Surrogate-model predictions

Task: estimate the surrogate r²SCAN+rVV10 result for InF₃(10-14) with a hexagonal C(0001) overlayer (remark: this method failed a lab check: work of separation).
Answer: work of separation 0.3 J/m²